Estimated by a model fitted to DFT

When the manganese bismuth (10-10)/copper indium diselenide (101) interface is calculated with estimated r²SCAN+rVV10 (remark: this method failed a lab check: work of separation), the work of separation per unit area is 0.91 J m-2.

We ran estimated r²SCAN+rVV10 on P6422 TaSi2(0001) on Pm-3m ScF3(100) (remark: this method failed a lab check: work of separation) and found that its work of separation per unit area is 0.78 J m-2.